Au1 Cu1 Si1 (P2₁/m, #11) by ML-r2SCAN meta-GGA → predicted band gap with SOC 0.00 eV
amorphous Si89Al11 oxynitride with 20% N by ML-r2SCAN+rVV10 (remark: a learned potential made the glass) → mean coordination of the cations 3.99
Al3 F20 H5 Sc2 (P1, #1) by ML-r2SCAN meta-GGA → phonon free energy at 600 K -8 meV per atom
O7 Pb2 Si2 Zn1 (P-42₁m, #113) by ML-r2SCAN shifted to the HSE06 gap → direct absorption edge (α = 10 μm⁻¹) 5.19 eV
Co2 O12 Sc3 Sn2 Y1 (P2₁, #4) by ML-r2SCAN+U → Pugh ratio (K/G) 2.22
Hg2 K3 Pa1 S6 (C2/m, #12) by ML-r2SCAN meta-GGA → ΔEf with SOC -1.22 eV/atom
Ba1 Ca1 Ni1 O6 W1 (F-43m, #216), 300 K by ML-r2SCAN+U → thermal diffusivity of the lattice 0.78 mm²/s
AgZr(SeO4)2 (C2/m) by ML-r2SCAN+U → minimum lattice thermal conductivity 0.683 W m⁻¹ K⁻¹
AcMnTeO6 (P312) by ML-HSE06, on the structure from r2SCAN, of the electrons alone, at long wavelengths → index of refraction (n) 1.94
Ag3 Au1 Mn2 Se8 Sn2 (P2₁/c, #14) by ML-r2SCAN shifted to the HSE06 gap → 589 nm absorption coefficient due to k-conserving transitions 18.0 per μm
Cu1 Ni7 Rh2 (P-1, #2) by ML-r2SCAN meta-GGA → slope of ln(magnetic moment) vs. ln(volume) 0.85
Cu1 Ge2 Sr2 (Ibam, #72) by ML-r2SCAN meta-GGA → ħω_p,min 1.65 eV